Machine-learning estimates for materials that may not exist (not simulated directly).

Ba8ZrIn4Au (I4/m) / ML-DFT-r2SCAN / C66 12 GPa